A machine-learned model estimated all of the following values to approximate the stated functional; they are not calculations or measurements. Some random noise has been added.

For the relaxed separation work (lower of the values for leaving the impurity on the film or on the substrate) for strontium(111)/C-terminated tungsten carbide-type tungsten carbide (0001) with a sheet density of 9.4e14 B atoms per cm² between film and substrate (remark: not checked against measurements), the surrogate DFT (r2SCAN) value is about 2.1 J/m2.
Here the binding energy E$_b$ (neutral pair from neutral constituents, positive means attraction) for the Sb-Ge pair ($\mathrm{Sb_{Si}}$–$\mathrm{Ge_{Si}}$) in Si is given by surrogate hybrid DFT (HSE06) as 0.2 eV.
Within the surrogate hybrid DFT (HSE06) approximation, the vacancy-dopant cluster binding energy (amount by which the neutral cluster lies below all its isolated neutral parts) for the vacancy-centred Ge2Sb2V cluster in diamond cubic silicon (Fd-3m) takes the value about 4.0 eV.
With exchange and correlation described by surrogate DFT (r2SCAN), the best-site segregation energy (interface minus semiconductor interior) for interstitial Cu in the interfacial region of V3Pd/silicon(110) (remark: an idealized interface) is about -1.7 eV.
For a system consisting of the Pd interstitial adjacent to the Zr interstitial in θ-Al2O3 (C2/m), the surrogate hybrid DFT (HSE06) binding energy of the complex (energy released on pairing) for neutral pair from neutral constituents is 2.65 eV.
The surrogate hybrid DFT (HSE06) incremental binding energy (separate cluster and interstitial minus the combined complex, all neutral) for a single Zr interstitial held at a vacancy whose nearest neighbours include one B in diamond cubic silicon is 4.3 eV.
Surrogate DFT (r2SCAN) puts the segregation energy per dopant atom for S at a site normally held by Si located at the silicon(111)/barium monogermanide boundary (remark: an idealized interface) at -3.49 eV.
The surrogate DFT (r2SCAN) prediction for the segregation energy (negative when the best interface site is more stable than a site inside the semiconductor) of the O_i defect at the buried interface of MgPd (relaxed from COD 1538006)-covered silicon(111) (remark: an idealized interface) is -0.6 eV.
Property: segregation energy; system: an interface between ZrNi2Si2 and silicon(001) containing the Al interstitial (remark: an idealized interface); surrogate DFT (r2SCAN) value: -1.56 eV.
For an overlayer of ruthenium aluminide (110) on alumina(100) (β-gallia type) with a sheet density of 6.1e14 H atoms per cm² at the buried interface (remark: this method failed a lab check: a work of adhesion's change between two substrates), surrogate r²SCAN+rVV10 gives the interfacial work of separation as about 0.5 J/m2.
The predicted total complex binding energy (summed formation energies of the neutral constituents minus that of the neutral cluster) for the vacancy-centred MgSiV cluster in diamond-cubic Ge (Fd-3m), using surrogate hybrid DFT (HSE06), is 1.94 eV.
For rhodium(111) deposited over 2.6e14 O atoms per square centimetre on lithiophosphate-type lithium phosphate (110) (remark: this method failed a lab check: a work of adhesion's change between two substrates), the surrogate r²SCAN+rVV10 interfacial work of separation is 0.7 J/m2.
For Sr-terminated orthorhombic perovskite-type strontium hafnate (010) coated with molybdenum(110), with 10.5 atoms/nm² of Zr at the boundary (remark: not checked against measurements), the relaxed adhesion energy (work per area to split the interface, minimized over which surface keeps the impurity) expected from surrogate DFT (r2SCAN) is 1.0 J/m2.
Property: pair binding energy (neutral defects, energy released on pairing); system: the H-H pair (H_i–H_i) in zinc-blende SiGe (an ordered alloy); surrogate hybrid DFT (HSE06) value: about 2.3 eV.
The entry for interstitial N trapped by a cluster of four N substituted next to a vacancy in Ge (remark: all defects neutral) records the surrogate hybrid DFT (HSE06) stepwise interstitial binding energy as 2.1 eV.
For amorphous Al0.6Nd0.4O1.5 on silicon(001) with the Ta interstitial at the interface (remark: an idealized interface; a learned potential made the glass), the interfacial segregation energy expected from surrogate DFT (r2SCAN) is about 0.04 eV.
Next is a single W interstitial where amorphous Ge0.1Si0.9O2 meets silicon(001) (remark: an idealized interface; a learned potential made the glass), where surrogate DFT (r2SCAN) puts the segregation energy per atom (most stable interface position minus a position inside the semiconductor) at 0.0 eV.
Note on the silver(001)-on-B-type pentoxide-type niobium pentoxide (111) interface carrying a sheet density of 6.0e14 Cl atoms per cm² (remark: this method failed a lab check: a work of adhesion's change between two substrates): interfacial work of separation with surrogate r²SCAN+rVV10 is 0.37 J/m2.
